# ML estimates (not calculations)

## lanthanum molybdenum oxide La<sub>7</sub>Mo<sub>8</sub>O<sub>24</sub> (P-3)
ML-r²SCAN+U results
remark: without LO-TO splitting
highest Γ-point phonon frequency: 714 cm⁻¹

## Rh<sub>2</sub>Si/H-terminated diamond(111) interface
ML-r²SCAN results
interfacial energy per unit area (γ<sub>int</sub>): 0.65 J/m²